Estimated by a model fitted to DFT

Calculations on a P-3m1 Zr5Te6(11-20)/R-3m RbSmS2(0001) stack with ML-estimated r²SCAN+rVV10 (remark: this method failed a lab check: work of separation) yield a work of separation of 0.3 J/m².
With ML-estimated r²SCAN+rVV10, we obtain for Pnma Ca3SiO(110) on R-3 MgPSe3(0001) a work of separation of 1.1 J/m².
With ML-estimated r²SCAN+rVV10, we obtain for Pm-3m HoTl(100) on R-3m RbTbSe2(10-14) (remark: this method failed a lab check: work of separation) a work of separation of 1.2 J/m².
Calculations on Fm-3m ThSe(100) on P63/mmc Tc(0001) with ML-estimated r²SCAN+rVV10 yield a work of separation of 2.7 J/m².